Estimates, from a fitted model

compound | ML-estimated band gap [electron volts]
Ge2Te3: 1.02
Cu3NbS3.89Se0.11: 2.56
KLuPb2O6 (R-3m): 2.17
ZrSbBr: 0.71
Gd3Mg0.5Sn0.04Si0.96S7: 2.78
BaLiN: 1.24
Li2AgPS4: 3.02
HfRu0.03S2.97: 1.88